# Predictions of a model fitted to DFT for materials that may not exist (not simulated directly)

At the ML-r2SCAN+rVV10 with HSE06 band edges level, antisite As on the Al sublattice in Al8As7P [F-43m] (remark: further charges may be stable) shows a transition level ε(+/0) measured from the VBM of 1.11 eV.
According to ML-r2SCAN+rVV10, tetragonal RuIn3 (101) grown on cubic FeSi (100) (remark: this method failed a lab check) has a work of separation (WoS) of 2.95 J/m2.
At the ML-r²SCAN level, As19Se20 [P1] shows a ΔEf of -0.07 eV/atom.
According to ML-r2SCAN+rVV10, body-centered cubic Nb (110) grown on cubic MgS (100) (remark: this method failed a lab check) has a work of separation (WoS) of 1.39 J/m2.
According to ML-r2SCAN+rVV10, a-Ga18Ge21Te22S39 (at.%) (remark: a learned potential made the glass) has a per-atom formation energy of -0.33 eV/atom.
At the ML-DD-RSH-CAM level, a H interstitial defect in PdGeS3 [C2/m] (remark: further charges may be stable) shows a transition level ε(0/−) measured from the VBM of 2.32 eV.
At the ML-r2SCAN with HSE06 band edges level, LaPb3 on GaN(000-1) (remark: this method failed a lab check) shows an electron barrier height of 1.22 eV.
At the ML-r2SCAN+rVV10 with HSE06 band edges level, the 1T-TaSe2/1L ZrNCl contact (remark: this method failed a lab check) shows an electron barrier height of 0.43 eV.
At the ML-r2SCAN+rVV10 level, a-Al2O3–ZnO–B2O3–BaO (66.4 mol% Al2O3, 17.2 mol% ZnO, 6 mol% B2O3, 10.3 mol% BaO) (remark: a learned potential made the glass) shows a per-atom formation energy of -3.04 eV/atom.
According to ML-r2SCAN+rVV10, a-Si0.95Al0.05O1.39N0.39 (remark: a learned potential made the glass) has an E-modulus of 104 GPa.
According to ML-r2SCAN with HSE06's shift, amorphous Zr77Al17Sc6 oxynitride with 20% N (remark: a learned potential made the glass; this method failed a lab check) has an estimated Tauc bandgap Eg of 3.75 eV.
At the ML-r2SCAN with HSE06 band edges level, La on Sr's site in SrZnAsF [P4/nmm] (in the growth that favours it most) (remark: further charges may be stable) shows a formation energy with the Fermi level at midgap of 0.00 eV.